| Crystal | Space group | Method | Remark | top zone-centre optical mode [cm⁻¹] |
|---|---|---|---|---|
| Na4Sr2Np2Se2Br17 | P-1 | ML-r2SCAN+rVV10 | without LO-TO splitting | 244 |
| Cs1 La1 O6 Rb2 Sb2 | No. 4 | ML-r2SCAN+rVV10 | without LO-TO splitting | 741 |
| potassium actinium sulfide (KAcS₂) | No. 227 | ML-r2SCAN+rVV10 | without LO-TO splitting | 236 |
| strontium calcium manganese telluride (Sr₃Ca₄MnTe₈) | No. 115 | ML-r²SCAN | without LO-TO splitting | 192 |